# A fitted model's guesses for known or invented materials (not simulated directly)

ML-r2SCAN+rVV10 predicts that SnBaCu2Te2S2 [Fmm2] (temp. 300 K) has a lattice thermal conductivity κL of 1.26 W/(m K).

ML-r2SCAN+rVV10 and r2SCAN gives SrCaZnSb2 [Cmc21] a largest energy harvesting figure of merit e31,f²/ε of 4.85 GPa.

ML-r2SCAN gives BaMgGeO4 [P63] a r²SCAN bandgap excluding SOC of 4.39 eV.

ML-r2SCAN gives La2CaBa2S6 [C2/m] (temp. 300 K) a frequency at 90% cumulative lattice thermal conductivity of 101 1/cm.